* Sc2V13 (#2), (001) surface plane: ML-r²SCAN work function 3.42 eV